Output of a DFT surrogate for possibly hypothetical materials (not first-principles results)

Crystal, Symmetry, Theory, ΔE_f [eV per atom]
RbSrI₃, Pnma, ML-r2SCAN, -1.87
Sc4NiPd2, R-3m, ML-r2SCAN, -0.63
SbMo6Ir2Se2S4, R3m, ML-r2SCAN, -0.49
Sb₃PS₆, P2₁/m, ML-HSE06+D3, -0.19
Ta2Nb8Mo9, Immm, ML-r2SCAN, -0.14
VNi2Zn, Pm, ML-r2SCAN, -0.19
Fe₆₅Si₆₃, Pm3̄m, ML-r2SCAN, -0.24
V5Al8, I-43m, ML-r2SCAN, -0.24
Sr₄ZnIn₂, R3̄m, ML-r2SCAN, -0.35
Zr₄Ga₃Ni₂Ir₄Ru, P4/mmm, ML-r2SCAN, -0.76
Al₄O₅, R3̄m, ML-r2SCAN, -2.88
BaCuPdSn, R3m, ML-r2SCAN+rVV10, -0.50
Mn₃Zr(SeO₃)₈, P1̄, ML-HSE06, -1.20
Hf₃O₅, C2, ML-r2SCAN, -3.51
Ta₆Ni₅Ir, I4/mmm, ML-r2SCAN, -0.27
Pr₂CF₂, P3̄m1, ML-HSE06+D3, -2.46
Sc₂Pd₄AlSi, Amm2, ML-r2SCAN, -0.93
NbAsO₃, C2/c, ML-HSEsol, -1.97
SrSc₄Pt₅, R3̄m, ML-r2SCAN+rVV10, -1.21
SrSn₂P₂, P6₃/mmc, ML-r2SCAN+rVV10, -0.59
FeBiSb₃Au₂, P6̄2m, ML-r2SCAN+rVV10, 0.10
Y₂HAsO, P3m1, ML-r2SCAN+D4, -2.19
Hf₇Zn₈SbPbF₅₁, P1, ML-r2SCAN, -3.36
EuErVO₃, Immm, ML-r2SCAN, -3.01
Ba3CaNb3In8Fe9, Amm2, ML-r2SCAN, -0.07
La₂Rh₄CuSb₃, P4̄m2, ML-r2SCAN, -0.84
Bi4In2S9, P-3c1, ML-r2SCAN+rVV10, -0.51
TlAg₃TiTe₄, I2₁2₁2₁, ML-r2SCAN+rVV10, -0.31
Na2Mn6Hg4S9, I-4m2, ML-r2SCAN, -0.84
Y₄Ir₇Ge₆, Im3̄m, ML-r2SCAN, -0.94
CaLu₄Hf₃N₈, Cmcm, ML-r2SCAN, -1.97
Li₄Mg₅Al₂SiP₈, P1, ML-HSEsol, -0.72